According to ML-r2SCAN, Si (111) covered by Cr, with Pt segregated at the interface has an interface energy of 0.33 J/m².

At the ML-r2SCAN level, Ge (100) covered by Mg5Ga2 shows an interface energy of 0.46 J/m².

According to ML-r2SCAN, BAs (110) covered by MgEr has an interface energy of -1.41 J/m².

According to ML-r2SCAN, InGaP2 (110) covered by SrVO3 has an interface energy of -0.12 J/m².

At the ML-r2SCAN level, ZnS (110) covered by La2Sb shows an interface energy of -2.10 J/m².

According to ML-r2SCAN, H-terminated diamond (111) covered by Ti5Te4 has an interface energy of -0.48 J/m².

At the ML-r2SCAN level, InP (100) covered by MoN shows an interface energy of -2.30 J/m².

According to ML-r2SCAN, RhBi2 on GaP(001) has an interface energy of 0.81 J/m².

At the ML-r2SCAN level, PdBi2 on Si(111), with segregated H shows an interface energy of 0.45 J/m².

At the ML-r2SCAN level, Ti3Pd5 on diamond(001) shows an interface energy of 3.39 J/m².

At the ML-r2SCAN level, O-terminated diamond (100) covered by ScCu2Ga shows an interface energy of -4.91 J/m².

At the ML-r2SCAN level, Ta3Au on In2AsP(110) shows an interface energy of 0.59 J/m².

At the ML-r2SCAN level, c-BN (001) covered by BeCu shows an interface energy of 3.00 J/m².

According to ML-r2SCAN, BAs (001) covered by α-FeSi2 has an interface energy of 1.67 J/m².

According to ML-r2SCAN, ZnS (001) covered by Re2P has an interface energy of 1.59 J/m².

At the ML-r2SCAN level, Ga2AsSb (110) covered by PdIn shows an interface energy of 0.61 J/m².